Compound & Space group & Case & Method & Ionization potential (IP) [eV] \\
\hline
Li₄ZrF₈(0 0 1) surface & Pnma, #62 & - & ML-r2SCAN+rVV10 & 8.64 \\
ZrSnGeTe4 & Pnma & (013) surface & ML-r2SCAN+rVV10 & 4.76 \\